Zn3Sn2P4Te [F222]; ML-G0W0 with spin-orbit coupling; predicted VBM–CBM gap: 1.4 eV
YbCl2 [P42/mnm]; ML-DFT-HSE06; predicted VBM–CBM gap: 3.0 eV
La4SrBa3B4O12F8 [Imm2, orthorhombic]; ML-DFT-HSE06; predicted VBM–CBM gap: 6.5 eV
Cl2TeBi2 [Cc, monoclinic]; ML-DFT-HSE06; predicted VBM–CBM gap: 0.9 eV
NTeS2 [P1, triclinic]; ML-DFT-HSE06; predicted VBM–CBM gap: 1.5 eV
BaSrDy4O8 [Pmc21]; ML-DFT-HSE06 (remark: 4f levels left out); predicted VBM–CBM gap: 5.0 eV
PdAgRb2F6 [Fm-3m, cubic]; ML-DFT-HSE06; predicted VBM–CBM gap: 0.0 eV
Bi3Ba7NaS3 [R3, rhombohedral]; ML-DFT-HSE06; predicted VBM–CBM gap: 1.4 eV
MgNi2O4 [P4122]; ML-DFT-HSE06; predicted VBM–CBM gap: 2.0 eV
ScYSiO5 [C2/c, monoclinic]; ML-DFT-HSE06; predicted VBM–CBM gap: 6.3 eV
Ca5Si9 [Fdd2, orthorhombic]; ML-DFT-HSE06; predicted VBM–CBM gap: 0.0 eV
AlLi2YSe4 [P2/m, monoclinic]; ML-DFT-HSE06; predicted VBM–CBM gap: 1.6 eV
V2ZrO7 [C2/c, monoclinic]; ML-DFT-HSE06; predicted VBM–CBM gap: 4.1 eV
CoY7Rb2K6F32 [P-1, triclinic]; ML-DFT-HSE06; predicted VBM–CBM gap: 4.2 eV
Er2SiTe [R-3m, rhombohedral]; ML-DFT-HSE06 (remark: 4f levels left out); predicted VBM–CBM gap: 0.0 eV
Sn2SiS6 [C2/c, monoclinic]; ML-DFT-HSE06; predicted VBM–CBM gap: 2.7 eV
Cd4V4I3ClO12 [P-1, triclinic]; ML-DFT-HSE06; predicted VBM–CBM gap: 2.5 eV
Zr9Mg6N16 [C2/m, monoclinic]; ML-DFT-HSE06; predicted VBM–CBM gap: 1.6 eV
W12PdY11O48 [Pm, monoclinic]; ML-DFT-HSE06; predicted VBM–CBM gap: 1.4 eV
Ti3ZrSi4 [Pm, monoclinic]; ML-DFT-HSE06; predicted VBM–CBM gap: 0.0 eV
RhCr2CaO6 [Pm, monoclinic]; ML-DFT-HSE06; predicted VBM–CBM gap: 0.2 eV
Zn2GeTe4 [P-42m, tetragonal]; ML-DFT-HSE06; predicted VBM–CBM gap: 0.4 eV
Pu2Cs2O7 [C2, monoclinic]; ML-DFT-HSE06; predicted VBM–CBM gap: 2.4 eV
IrS2 [P21/c, monoclinic]; ML-DFT-HSE06; predicted VBM–CBM gap: 1.3 eV